ML estimates:

Cs2Au2Sn (Fdd2)
functional: ML-r2SCAN shifted to the HSE06 gap
onset of direct absorption at 1 per μm: 0.97 eV

Sr2MnTeO6 (P-1)
functional: ML-r2SCAN+U shifted to the HSE06 gap
onset of direct absorption at 1 per μm: 3.49 eV

RbDy(NH2)4 (P3m1)
functional: ML-r2SCAN shifted to the HSE06 gap
onset of direct absorption at 1 per μm: 4.42 eV

Sr3MgGa2O9 (P-1)
functional: ML-r2SCAN shifted to the HSE06 gap
onset of direct absorption at 1 per μm: 4.40 eV

C9H14FNO4 (P21)
functional: ML-r2SCAN+rVV10 shifted to the HSE06 gap
onset of direct absorption at 1 per μm: 6.00 eV

NaCrF4 (Pm)
functional: ML-r2SCAN shifted to the HSE06 gap
onset of direct absorption at 1 per μm: 5.53 eV

Na2GeB2 (P-3m1)
functional: ML-r2SCAN shifted to the HSE06 gap with spin–orbit coupling
onset of direct absorption at 1 per μm: 1.40 eV

La7SbO12 (R-3)
functional: ML-r2SCAN+rVV10 shifted to the HSE06 gap
onset of direct absorption at 1 per μm: 3.74 eV

NiHgCl4 (P2/m)
functional: ML-r2SCAN+U+rVV10 shifted to the HSE06 gap
onset of direct absorption at 1 per μm: 4.09 eV

Ag4In2O5 (Pnna)
functional: ML-r2SCAN shifted to the HSE06 gap
onset of direct absorption at 1 per μm: 1.89 eV

MnSbO2(PO4) (Pbcn)
functional: ML-r2SCAN+U shifted to the HSE06 gap
onset of direct absorption at 1 per μm: 3.98 eV

Ag2ZnSiTe3Se (P-1)
functional: ML-r2SCAN+rVV10 shifted to the HSE06 gap
onset of direct absorption at 1 per μm: 1.53 eV

Fr7Rb16NaH48O8 (Fm-3m)
functional: ML-r2SCAN shifted to the HSE06 gap
onset of direct absorption at 1 per μm: 4.34 eV

Ba5Al3F19 (I4/m)
functional: ML-r2SCAN shifted to the HSE06 gap
onset of direct absorption at 1 per μm: 9.58 eV

SrIrF6 (P-1)
functional: ML-r2SCAN shifted to the HSE06 gap with spin–orbit coupling
onset of direct absorption at 1 per μm: 2.21 eV

AuGe(AsO4)2 (C2/m)
functional: ML-r2SCAN shifted to the HSE06 gap
onset of direct absorption at 1 per μm: 2.29 eV